Surrogate-model predictions

ML-predicted r2SCAN+rVV10 run on Mg (0001) coating on NiGe (111) (remark: this method has passed no lab check, and failed one on pairs that react) finished: work of separation (WoS) = 1.77 J m-2